We used a machine-learned model to estimate what the named method would give for every value below; these are not calculations or measurements. Some random noise has been added.

Density functional theory with estimated HSE puts the complex binding energy (neutral pair from neutral constituents, isolated defects minus complex) for the Bi–Sc complex (Bi_Si–Sc_Si) in zincblende SiGe (an ordered alloy) at 1.4 eV.
Note that the estimated HSE interstitial binding energy (relative to the existing neutral cluster and a distant neutral interstitial, positive if bound) for the vanadium interstitial held at a monovacancy with one Bi substituted in its first shell in Si is 2.67 eV.
With the estimated HSE functional, the interstitial binding energy (relative to the existing neutral cluster and a distant neutral interstitial, positive if bound) for the Cu_i defect added to a monovacancy with four C substituted in its first shell in α-Ge works out to 3.07 eV.
The incremental binding energy (separate cluster and interstitial minus the combined complex, all neutral) that estimated HSE assigns to a vacancy with two In on neighbouring lattice sites in Ge with interstitial boron attached is 4.37 eV.
For the defect in Si-I made by adding a single aluminum interstitial to the dopant-decorated vacancy Sn4V, we find the estimated HSE incremental binding energy (separate cluster and interstitial minus the combined complex, all neutral) to be 2.4 eV.
The estimated HSE number for the overall cluster binding energy (all species neutral, positive when more stable than the fully separated parts) of the Mg2CV cluster in diamond cubic Si (Fd3̄m) is 4.0 eV.
The total neutral-cluster binding energy that estimated HSE assigns to a vacancy with two Sb and one Be on neighbouring lattice sites in Si (silicon) is 4.7 eV.
